Estimates, from a fitted model

# ML-estimated bandgap [eV]
Zn0.47Hg0.53Te | 0.63
BiLi0.01Au0.99Br6 | 1.61
Pb0.96Ge0.04F2 | 5.52
NiBi(PSe3)2 | 1.10
CaCoS6Zn3 | 2.02
RbCe0.92Bi0.08Te2 | 1.68
CdLa4As4Se | 0.82
Ca2Al0.04Sc0.96SbO6 | 3.83
LiGa(SnSe3)2 | 2.13
CsZnPS4 | 3.70
CsTe2I6 | 1.51
Na2Zn(SnSe3)2 | 2.14
Tl2HgGe0.95Sn0.05Te4 | 0.54
Ca2AlInSe5 | 2.61
BaSO3 (Pnma) | 6.07
Cr3O1.5RbS3.5 | 1.39